Surrogate-model predictions

{"formula": "Nb₅B₆ (010)/MoC (101̄0)", "xc": "surrogate r2SCAN+rVV10", "work of separation W_sep [J/m2]": 5.5}
{"formula": "Be₂C (111)/ScTaO₄ (010)", "xc": "surrogate r2SCAN+rVV10", "work of separation W_sep [J/m2]": 1.1}
{"formula": "TiC (100)/TiO (201̄)", "xc": "surrogate r2SCAN+rVV10", "work of separation W_sep [J/m2]": 4}
{"formula": "Fm-3m NdSb(100) on I-42d CuAlS2(110)", "xc": "surrogate r2SCAN+rVV10", "remark": "this method failed a lab check: work of separation", "work of separation W_sep [J/m2]": 0.7}
{"formula": "body-centered cubic W (110)/NbGe₂ (101̄0)", "xc": "surrogate r2SCAN+rVV10", "work of separation W_sep [J/m2]": 3.7}
{"formula": "TaAs (001)/Mo₅Ge₃ (110)", "xc": "surrogate r2SCAN+rVV10", "work of separation W_sep [J/m2]": 4.9}
{"formula": "Ta (110)/Fe₄N (100)", "xc": "surrogate r2SCAN+rVV10", "work of separation W_sep [J/m2]": 5.3}
{"formula": "Ta (100)/Zr₃Al₃C₅ (0001)", "xc": "surrogate r2SCAN+rVV10", "work of separation W_sep [J/m2]": 3.2}
{"formula": "P4/mbm V3B2(100) on P63/mmc InSe(0001)", "xc": "surrogate r2SCAN+rVV10", "remark": "this method failed a lab check: work of separation", "work of separation W_sep [J/m2]": 1.9}
{"formula": "Cr₃C₂ (001)/BaAl₂Te₄ (100)", "xc": "surrogate r2SCAN+rVV10", "remark": "this method failed a lab check: work of separation", "work of separation W_sep [J/m2]": 1.4}
{"formula": "Pt₂Si₃ (101̄0)/MgGeP₂ (001)", "xc": "surrogate r2SCAN+rVV10", "remark": "this method failed a lab check: work of separation", "work of separation W_sep [J/m2]": 1.6}
{"formula": "Sb (011̄5)/hexagonal Co (0001)", "xc": "surrogate r2SCAN+rVV10", "work of separation W_sep [J/m2]": 2}
{"formula": "ZrPtGe (001)/CoAl (110)", "xc": "surrogate r2SCAN+rVV10", "work of separation W_sep [J/m2]": 3.5}
{"formula": "LaSe (100)/Ta₂AlC (0001)", "xc": "surrogate r2SCAN+rVV10", "work of separation W_sep [J/m2]": 2.1}
{"formula": "BeS (110)/AlInAs₂ (100) [zincblende (110)]", "xc": "surrogate r2SCAN+rVV10", "work of separation W_sep [J/m2]": 0.2}
{"formula": "BiTaO₄ (010)/AlGa₃N₄ (010) [wurtzite (11-20)]", "xc": "surrogate r2SCAN+rVV10", "work of separation W_sep [J/m2]": 1.3}
{"formula": "CuAl₂ (101)/AgCu₂PS₄ (010)", "xc": "surrogate r2SCAN+rVV10", "remark": "this method failed a lab check: work of separation", "work of separation W_sep [J/m2]": 1}
{"formula": "Fe (111)/Ba₂Nb₅O₉ (001)", "xc": "surrogate r2SCAN+rVV10", "work of separation W_sep [J/m2]": 2}
{"formula": "Pd₃Sn (100)/Pt₂Si (100)", "xc": "surrogate r2SCAN+rVV10", "work of separation W_sep [J/m2]": 3.5}
{"formula": "W(110) on RhSi(110) (FeSi structure)", "xc": "surrogate r2SCAN+rVV10", "remark": "this method has passed no lab check, and failed one on pairs that react", "work of separation W_sep [J/m2]": 4}
{"formula": "Cu (111)/In (001)", "xc": "surrogate r2SCAN+rVV10", "work of separation W_sep [J/m2]": 2}
{"formula": "LaRu₂ (111)/Nb₂O₅ (100)", "xc": "surrogate r2SCAN+rVV10", "remark": "this method failed a lab check: work of separation", "work of separation W_sep [J/m2]": 2.2}
{"formula": "TiSe₂ (0001)/MgCl₂ (0001)", "xc": "surrogate r2SCAN+rVV10", "remark": "this method failed a lab check: work of separation", "work of separation W_sep [J/m2]": 0.2}
{"formula": "TiB₂ (101̄1)/Ga (111)", "xc": "surrogate r2SCAN+rVV10", "work of separation W_sep [J/m2]": 2.6}